These calculated values have been blurred a little, so none is exact.

The approximate r2SCAN prediction for the segregation energy E_seg from the Al₀.₂₅Ga₀.₇₅N interior of phosphorus substituted for nitrogen at the interface of Al₀.₂₅Ga₀.₇₅N grown on GaN(0001) (impurity sheet density 0.71×10¹⁴ cm⁻²) is about -0.3 eV.
Next is Si in place of Ga or In at the interface of In0.5Ga0.5P on GaAs(001) (1.56×10¹⁴ per cm²), where approximate HSE06 puts the segregation energy E_seg from the GaAs interior at about -0.16 eV.
Approximate r2SCAN | Na as an interstitial at the interface of Ge on Si(001) (1.69×10¹⁴ per cm²) | E(impurity at interface) − E(impurity in bulk Si) | about -0.3 eV
With exchange and correlation described by approximate HSE06, the segregation energy E_seg from the Si₀.₅Ge₀.₅ interior for Sn incorporated on Ge or Si sites at the boundary between the Si₀.₅Ge₀.₅ layer and the underlying Si(001) (impurity sheet density 1.69×10¹⁴ cm⁻²) (remark: the alloy is an ordered stand-in) is 0.03 eV.
Note that the approximate r2SCAN segregation energy E_seg from the Si₀.₅Ge₀.₅ interior for Pb in place of Ge or Si at the interface of Si0.5Ge0.5 on Si(110) (0.6×10¹⁴ per cm²) (remark: the alloy is an ordered stand-in) is about -0.05 eV.
